Surrogate-model predictions

Q: What does ML-r2SCAN give for La_B–V_B pair [-3] in BAs (space group F-43m) (zinc-blende)?
A: The migration enthalpy is 3.91 eV.